Surrogate-model predictions for possibly hypothetical materials.

Task: estimate the ML-r²SCAN result for the Tl3Cu3As2S6 (110) surface (space group I-43m).
Answer: VBM depth below vacuum 5.01 eV

Q: What does ML-r2SCAN+rVV10 give for the SnS2 (0001) surface (space group P-3m1)?
A: The VBM depth below vacuum is 7.03 eV.

Task: estimate the ML-r2SCAN+rVV10 result for the K2(O2)Br (001) surface (space group C2/m).
Answer: VBM depth below vacuum 3.75 eV

Task: estimate the ML-r2SCAN+rVV10 result for the N3TaO7 (001) surface (space group P-1).
Answer: VBM depth below vacuum 7.43 eV

Q: What does ML-r2SCAN+rVV10 give for the SnF6S2Cl6 (0001) surface (space group P321)?
A: The VBM depth below vacuum is 7.84 eV.

Q: What does ML-r²SCAN give for the CaTe2O5 (110) surface (space group P4_2/nbc)?
A: The VBM depth below vacuum is 6.58 eV.

Task: estimate the ML-r²SCAN result for the BiInO4 (111) surface (space group P2/c).
Answer: VBM depth below vacuum 6.84 eV

Task: estimate the ML-r²SCAN result for the Cu23PdO24 (012) surface (space group P-1).
Answer: VBM depth below vacuum 5.41 eV

Task: estimate the ML-r²SCAN result for the Rb2VSe3 (11-1) surface (space group C2/m).
Answer: VBM depth below vacuum 3.81 eV

Q: What does ML-r2SCAN+rVV10 give for the Ba2HfZrS6 (100) surface (space group Fm-3m)?
A: The VBM depth below vacuum is 5.01 eV.

Task: estimate the ML-r2SCAN+rVV10 result for the (011) surface of Cs2Zn3S4 (space group Ibam).
Answer: VBM depth below vacuum 4.90 eV

Q: What does ML-r2SCAN+rVV10 give for the (010) surface of ZrSiTe4 (space group Cmc21)?
A: The VBM depth below vacuum is 4.79 eV.

Task: estimate the ML-r2SCAN+rVV10 result for the K2Li2TiS4 (112) surface (space group P4_2/mcm).
Answer: VBM depth below vacuum 4.70 eV

Task: estimate the ML-r²SCAN result for the BaSi4O9 (11-22) surface (space group P-6c2).
Answer: VBM depth below vacuum 6.58 eV

Task: estimate the ML-r²SCAN result for the BaSr3Ge2S6F4 (10-11) surface (space group P312).
Answer: VBM depth below vacuum 5.36 eV

Q: What does ML-r2SCAN+rVV10 give for the CdGa2Se4 (02-27) surface (space group R3)?
A: The VBM depth below vacuum is 5.93 eV.

Task: estimate the ML-r²SCAN result for the Y7LuO4N16 (02-1) surface (space group P-1).
Answer: VBM depth below vacuum 4.37 eV

Task: estimate the ML-r²SCAN result for the C9H18O5 (0001) surface (space group P31m).
Answer: VBM depth below vacuum 5.58 eV

Task: estimate the ML-r2SCAN+rVV10 result for the SrCaSe2 (10-14) surface (space group R-3m).
Answer: VBM depth below vacuum 4.82 eV

Q: What does ML-r²SCAN give for the AgRhGeO4 (101) surface (space group Imma)?
A: The VBM depth below vacuum is 4.76 eV.

Task: estimate the ML-r²SCAN result for the SrLaHfNbO7 (010) surface (space group Imma).
Answer: VBM depth below vacuum 5.49 eV

Q: What does ML-r²SCAN give for the (0001) surface of Rb2MgBe2Si2H12 (space group R-3m)?
A: The VBM depth below vacuum is 4.69 eV.

Task: estimate the ML-r2SCAN+rVV10 result for the Rb4Mg2S5 (11-1) surface (space group P1).
Answer: VBM depth below vacuum 3.41 eV

Q: What does ML-r²SCAN give for the SrThAs2 (10-17) surface (space group R-3m)?
A: The VBM depth below vacuum is 3.68 eV.